1. monoclinic Ag$_6$MgAu$_3$(113) surface (P2$_1$/m, no. 11): ML-r2SCAN meta-GGA γ$_{surf}$ 0.91 J m-2
2. hexagonal Rh$_5$Pd$_6$Fe$_{14}$Ti$_9$ (P6$_3$mc, no. 186): ML-r2SCAN meta-GGA G-modulus 62 GPa
3. tetragonal ordered Hf$_{0.5}$Zr$_{0.5}$OsIrAl (P$\bar{4}$m2, no. 115): ML-r2SCAN meta-GGA predicted band-gap energy 0.38 eV
4. cubic W$_7$La$_4$Ge$_6$ (Im$\bar{3}$m, no. 229): ML-r2SCAN meta-GGA ħω_p 2.38 eV
5. ScCu$_2$Ga/N-terminated diamond (111): ML-r²SCAN with HSE06 band edges (remark: this method failed a lab check) n-type barrier height 0.69 eV
6. cubic AlCdF$_6$ (Fm$\bar{3}$m, no. 225): ML-r2SCAN meta-GGA incompressibility 80 GPa
7. BaTiO$_3$ (11$\bar{2}$0) [R3m]/GaN (110) [F$\bar{4}$3m] heterointerface: ML-r²SCAN+rVV10 with HSE06 band edges barrier height for holes going from BaTiO$_3$ to GaN -1.99 eV
8. AgInO$_2$ (01$\bar{1}$2) [R$\bar{3}$m]/LiCl (100) [Fm$\bar{3}$m] heterointerface: ML-r²SCAN+rVV10 with HSE06 band edges barrier height for holes going from AgInO$_2$ to LiCl 1.45 eV